# Machine-learning estimates for materials that may not exist

La₀.₅In₀.₅O₁.₀₉N₀.₂₇ deposited on 4H-SiC | ML-r2SCAN with hybrid band edges (remark: a learned potential made the glass; this method failed a lab check) | electron barrier -1.3 eV
amorphous Ni74B18Al8 oxynitride with 82% N | ML-r2SCAN with HSE06's shift (remark: a learned potential made the glass; this method failed a lab check) | predicted Tauc gap 2.7 eV
Fm-3m Pt(110) on R-3m NaLuS2(0001), fit 2 | ML-r2SCAN+rVV10 with HSE06 band edges (remark: this method failed a lab check) | electron barrier 1.6 eV
SrCd(SeO₄)₂ (space group R3̄) | ML-DFT-HSE06 | predicted band gap 4.9 eV
ScPt₂Zn₃ (space group P6/mmm), (0001) face | ML-DFT-r2SCAN | surface energy 1.4 J/m²
SnSe₂ monolayer supported on Al(111) | ML-r2SCAN+rVV10 with HSE06 band edges (remark: this method failed a lab check) | electron barrier 0.4 eV
TiN(001) on Al-ended Ta2AlC(0001) (211 MAX structure) | ML-r2SCAN+rVV10 (remark: this method failed a lab check) | work of separation 1.8 J/m²
Al₃Co₃Si₂As₃C₂N₃ (space group P1̄) | ML-DFT-r2SCAN | electronic permittivity by r2SCAN 13
Y4PdPt (space group C2/c) | ML-r2SCAN+rVV10 | predicted band gap 0.0 eV
non-crystalline Fe₀.₅₁Al₀.₂₇Co₀.₂₂ | ML-DFT-r2SCAN (remark: a learned potential made the glass) | density 6.6 g/cm³
Cd(0001) on TiSi2(001) (C49 structure) | ML-r2SCAN+rVV10 (remark: this method failed a lab check) | work of separation 1.3 J/m²
Co7RhSi16 (space group Fm-3m), Co and Rh on each other's sites, charge: 0 | ML-DFT-r2SCAN | energy to exchange two nearby atoms -0.2 eV
LuZr₂ScAg₂Se₄S₄ (space group I4/mmm) | ML-DFT-r2SCAN (remark: without LO-TO splitting) | top optical phonon 335 cm⁻¹
Si₀.₆₅Bi₀.₃₅O₁.₈₂ glass | ML-r2SCAN+rVV10 (remark: a learned potential made the glass) | formation energy -2.5 eV/atom
Y₀.₄₂Si₀.₂₅Ta₀.₁₈La₀.₁₅O₁.₈ glass | ML-DFT-r2SCAN (remark: a learned potential made the glass) | static dielectric constant 16
Pd₂VHf₄ (space group C2/m) | ML-r2SCAN+rVV10 | energy of formation -0.4 eV per atom
FeNi(100) (P4/mmm)/BP(111)B (F4̄3m) stack | ML-r2SCAN+rVV10 with HSE06 band edges (remark: this method failed a lab check) | electron barrier 1.1 eV
RuAl(110)–LiTaO₃(101̄0) interface | ML-r2SCAN+rVV10 (remark: this method failed a lab check) | work of separation 1.3 J/m²
Hf₃Rh₅ (space group Pbam) | ML-DFT-r2SCAN | plasma frequency 2.9 eV
amorphous Si55La26B19 oxynitride with 16% N | ML-DFT-r2SCAN (remark: a learned potential made the glass) | static dielectric constant 10
amorphous Al76La14Sr10 oxide | an ML model of a learned potential | density 3.7 g/cm³
BeSi₂Sb₂ (space group I4̄) | ML-r2SCAN+rVV10 | bulk modulus 67 GPa
Rh₂MnAl (space group Fm3̄m) | ML-DFT-r2SCAN | mean linear thermal expansion at 300 K 9 ppm/K
Si₀.₅₂Al₀.₄Zr₀.₀₈O₁.₈ glass | ML-r2SCAN+rVV10 (remark: a learned potential made the glass) | density 2.7 g/cm³